# Learned estimates of DFT results (not simulated directly)

Formula & Space group & Case & Functional & Diffusion energy barrier [eV] \\
\hline
Ba₂AlTaO₆ & Fm3̄m & O vacancy migration, ion charge: -2, path: the easiest & ML-r2SCAN on a learned potential's paths & 1.13 \\
Ca16Si17N34 & F-43m & Ca migration by the interstitial mechanism, path: the easiest & ML-r2SCAN on a learned potential's paths & 1.32 \\
FeSeO₃ & Pnma & Fe vacancy migration, ion charge: 2, path: the easiest & ML-r2SCAN on a learned potential's paths & 1.22 \\
Cr & Fm-3m & Cr migration by the vacancy mechanism, path: the easiest & ML-r2SCAN on a learned potential's paths & 1.64 \\
Dy₂Hf₂O₇ & Fd3̄m & O vacancy migration, ion charge: -2, path: the easiest & ML-HSE06 on a learned potential's paths & 0.65 \\
Y₂Pt₂O₇ & Fd3̄m & interstitial Y diffusion, ion charge: 3, path: the easiest & ML-HSE06 on a learned potential's paths & 2.77 \\
BaScBSe₄ & P2₁/m & interstitial Ba diffusion, ion charge: 1, path: the easiest & ML-r2SCAN on a learned potential's paths & 0.82 \\
CaF₂ & I4₁/amd & interstitial F diffusion, ion charge: -1, path: the easiest & ML-HSE06 on a learned potential's paths & 0.18 \\
Ti₂MgN & P6₃/mmc & interstitial Mg diffusion, path: the easiest & ML-r2SCAN on a learned potential's paths & 0.15 \\
Mg₄Zn₄Cd₂Hg₃Se₁₃ & P1̄ & Zn vacancy migration, ion charge: 2, path: the easiest & ML-r2SCAN on a learned potential's paths & 1.14 \\
CH₃KO₄S & Pmma & O vacancy migration, ion charge: -2, path: the easiest & ML-r2SCAN on a learned potential's paths & 0.56 \\
C₁₃H₈Br₂INO & P1̄ & I vacancy migration, ion charge: -1, path: the easiest & ML-r2SCAN+rVV10 on a learned potential's paths & 0.96 \\
Mg₂InO₄ & P1 & O vacancy migration, ion charge: -2, path: the easiest & ML-r2SCAN on a learned potential's paths & 0.86 \\
LiVO₃ & R3̄ & Li vacancy migration, ion charge: 1, path: the easiest & ML-r2SCAN on a learned potential's paths & 0.70 \\
ZnAl₂O₄ & Fd3̄m & Zn vacancy migration, ion charge: 2, path: the easiest & ML-HSE06 on a learned potential's paths & 0.60 \\
AgMoO₃ & F4̄3m & interstitial O diffusion, path: the easiest & ML-r2SCAN on a learned potential's paths & 0.60 \\
BaO & Fm-3m & O migration by the vacancy mechanism, charge: -2, path: the easiest & ML-r2SCAN on a learned potential's paths & 0.83 \\
CdGeP₂ & I4̄2d & interstitial Cd diffusion, ion charge: 2, path: the easiest & ML-r2SCAN on a learned potential's paths & 0.22 \\
La₆SbSe₄ & Cmcm & interstitial Se diffusion, path: the easiest & ML-r2SCAN on a learned potential's paths & 1.01 \\
K₂Y₂HfSe₆ & C2/m & interstitial K diffusion, ion charge: 2, path: the easiest & ML-r2SCAN on a learned potential's paths & 0.59 \\
pyrochlore Cd₂Ta₂O₇ & - & Cd vacancy migration, ion charge: 2, path: the easiest & ML-r2SCAN on a learned potential's paths & 1.65 \\
La2SnN & Cccm & N migration by the interstitial mechanism, path: the easiest & ML-r2SCAN on a learned potential's paths & 0.75 \\
Ba₂PdAu₃Ge₄ & P4̄m2 & interstitial Au diffusion, path: the easiest & ML-r2SCAN on a learned potential's paths & 0.33 \\
Li₂TiO₃ & P4̄2m & Li vacancy migration, ion charge: 2, path: the easiest & ML-r2SCAN on a learned potential's paths & 0.59 \\
VAl3B8 & P6/mmm & V migration by the vacancy mechanism, path: the easiest & ML-r2SCAN on a learned potential's paths & 3.46 \\
Ca₂TiS₄ & I4/mmm & interstitial S diffusion, path: the easiest & ML-HSE06 on a learned potential's paths & 0.42 \\
C9H15GdO12 & Cc & Gd migration by the vacancy mechanism, charge: 2, path: the easiest & ML-r2SCAN on a learned potential's paths & 2.60 \\
BaCaSc₃Ge₄ & Pmma & Ca vacancy migration, path: the easiest & ML-r2SCAN on a learned potential's paths & 1.15 \\
SrO & Fm3̄m & Sr vacancy migration, ion charge: 2, path: the easiest & ML-r2SCAN on a learned potential's paths & 1.79 \\
GaBi4RhSe9 & P213 & Se migration by the vacancy mechanism, charge: -2, path: the easiest & ML-HSE06 on a learned potential's paths & 0.89 \\
C & P6₃/mmc & C vacancy migration, path: the easiest & ML-r2SCAN+rVV10 on a learned potential's paths & 1.30 \\
NiCa₇O₈ & Pmna & interstitial O diffusion, path: the easiest & ML-r2SCAN on a learned potential's paths & 1.09 \\